Rough figures, taken from calculations and perturbed at random.

Within the approximate r2SCAN (VASP, relaxed, k points: 4) approximation, the dopant segregation energy referenced to the bulk for a substitutional phosphorus impurity at the amorphous-Ti0.50Si0.50-on-Si contact (sample 7, atomic plane 1, Si site 3, first shell of 4 Ti and 2 Si) takes the value -1.69 eV.
In approximate r2SCAN (Ansatz, unrelaxed, k points: 2, spin orbit: False), the dopant segregation energy referenced to the bulk associated with a substitutional antimony impurity at the amorphous-Ti0.50Si0.50-on-Si contact (sample 11, atomic plane 2, Si site 4, first shell of 3 Ti and 2 Si) is -1.94 eV.
As for wide sample 5 of the Si/amorphous Ti0.50Si0.50 junction with Si replaced by In at site 1 of the film (coordination shell of 3 Ti and 3 Si), the dopant segregation energy referenced to the bulk with approximate HSE06 (VASP, unrelaxed) comes out at about -1.09 eV.
System: As for Si in plane 5 (site 8, with 4 Si as neighbours) at a contact of amorphous Ti0.50Si0.50 on Si, wide sample 1; functional: approximate r2SCAN (Ansatz, on VASP's structure); dopant segregation energy referenced to the bulk: about -0.2 eV.
The approximate HSE06 (Ansatz, unrelaxed) prediction for the dopant segregation energy referenced to the bulk of P-doped a-Ti0.33(Si,Ge)0.67/Si0.5Ge0.5 contact sample 3 (dopant on Si site 1, plane 3, coordination: 1 Ge + 3 Si) is about -0.47 eV.
The dopant segregation energy referenced to the bulk obtained with approximate r2SCAN (Ansatz, unrelaxed, spin orbit: False) for B for Si in the film (site 1, with 3 Hf and 3 Si as neighbours) at a contact of amorphous Hf0.50Si0.50 on Si, sample 4 is about -1.03 eV.
The approximate r2SCAN (Ansatz, unrelaxed, k points: 2, spin orbit: False) result for the dopant segregation energy referenced to the bulk of the Sb-doped a-Mo0.33Si0.67/Si contact (sample 2, dopant on Si site 4 in plane 2, with 4 Si neighbors) is -0.45 eV.
